Estimates, from a fitted model

For each compound: ML-estimated linear thermal expansion coefficient [10⁻⁶/K]; ML-estimated rigidity modulus [GPa]; ML-estimated incompressibility [GPa]; ML-estimated Young's modulus [GPa]; ML-estimated highest optical phonon frequency [cm^-1]
hexagonal ZnScSi [P6/mmm, #191]: 12.7, 70, 97, 173, 380
FeIn2O4: 6.6, 54, 164, 143, 646
SrReP4: 9.9, 46.6, 76, 116, 467
Cr₀.₈₉Fe₀.₁₁: 9.4, 111, 188, 282, 334
Cr2Cd3Ge3O12 [Ia-3d]: 6.6, 62, 164, 160, 821
MgFeSiO4: 8.0, 68, 143, 170, 963
Hf₀.₂Nb₀.₈C₀.₉₄: 7.6, 203, 285, 476, 651
Be₂SiAs₂S₂O₁₃: 14.2, 29.5, 37.0, 70, 1218
GeB₄O₇: 7.2, 106, 137, 249, 1278
LiYTe₂O₈: 10.3, 51, 109, 129, 812
CrBa2O5: 15.5, 24.2, 55, 63, 944
Gd₀.₈₃Sm₀.₁₇ScO₃: 8.9, 90, 176, 224, 680
BPb₃: 19.8, 13.6, 47.6, 37.0, 393
WAg₃O₃N: 16.1, 13.2, 60, 35.3, 979
La₂SrO₄: 12.6, 48.1, 91, 123, 549
Ba0.36Sr0.64SnF4: 22.6, 20.3, 33.1, 49.8, 472
Sm4P6C3S9: 13.2, 20.7, 36.5, 51, 1084
Bi₀.₉₈As₀.₀₂: 13.6, 12.3, 34.1, 35.4, 110
hexagonal AlMn₆SiC₄ [P6₃/mmc, #194]: 12.2, 103, 170, 253, 725
TiC₀.₅₂N₀.₄₈: 8.6, 203, 273, 491, 656
Sc₀.₈₇Ti₀.₁₃Al₃: 15.5, 67, 90, 161, 345
Li₀.₉Na₀.₁Br: 48.5, 15.2, 25.2, 36.8, 205
Sb₀.₂Te₀.₈: 17.0, 14.9, 33.0, 39.0, 156
cubic TbSbS₄ [Fm3̄m, #225]: 11.9, 22.6, 49.9, 56, 390